Within ML-r2SCAN, a neutral oxygen-site vacancy in spinel MnRh₂O₄ (O-rich) is found to have a defect formation energy of 3.5 eV.
Within ML-r2SCAN, a neutral Sc vacancy in ScNiAg in Pnma (Sc-rich) is found to have a defect formation energy of 3.0 eV.
A neutral O vacancy in Lu5O6(AsO4) in P2/m (O-rich) was studied in ML-r2SCAN, where its defect formation energy equals 2.2 eV.
Within ML-r2SCAN, a neutral oxygen-site vacancy in monoclinic Ca₄SnO₅ in C2/m, no. 12 (O-rich) is found to have a defect formation energy of 5.8 eV.
Within ML-r2SCAN, a neutral tellurium-site vacancy in monoclinic RhRuTe₄ in P2₁/c, no. 14 (Te-rich) is found to have a defect formation energy of 2.3 eV.
Within ML-r2SCAN+rVV10, a neutral S vacancy in Ra2GaSbS5 in P21 (S-rich) is found to have a defect formation energy of 2.1 eV.
Within ML-r2SCAN, a neutral rubidium-site vacancy in glaserite-type Rb₃LuV₂O₈ (Rb-rich) is found to have a defect formation energy of 5.1 eV.
Within ML-r2SCAN, a neutral scandium-site vacancy in hexagonal CaSc₄Mn₂ZnS₁₀ in P6₃mc, no. 186 (Sc-rich) is found to have a defect formation energy of 6.9 eV.
Within ML-PBEsol, a neutral gallium-site vacancy in orthorhombic Ca₂Pd₂Ga in Immm, no. 71 (Ga-rich) is found to have a defect formation energy of 1.9 eV.
A neutral strontium-site vacancy in hexagonal SrGaO in P6₃/mmc, no. 194 (Sr-rich) was studied in ML-r2SCAN, where its defect formation energy equals 3.1 eV.
Within ML-r2SCAN, a neutral oxygen-site vacancy in rhombohedral K₇Cu₈O₂₈ in R3̄m, no. 166 (O-rich) is found to have a defect formation energy of -0.5 eV.
Within ML-r2SCAN, a neutral oxygen-site vacancy in monoclinic Ba₂YTaO₆ in P2₁/c, no. 14 (O-rich) is found to have a defect formation energy of 7.1 eV.
Within ML-r2SCAN+rVV10, a neutral carbon-site vacancy in orthorhombic CSe₂ in Fdd2, no. 43 (C-rich) is found to have a defect formation energy of 0.3 eV.
A neutral oxygen-site vacancy in rhombohedral YBiO₃ in R3c, no. 161 (O-rich) was studied in ML-r2SCAN, where its defect formation energy equals 4.6 eV.
A neutral nitrogen-site vacancy in orthorhombic Zn₃AsN in Pnma, no. 62 (N-rich) was studied in ML-r2SCAN, where its defect formation energy equals 1.4 eV.
A neutral Ga vacancy in ZnGa2SeS3 in P1 (Ga-rich) was studied in ML-r2SCAN, where its defect formation energy equals 4.7 eV.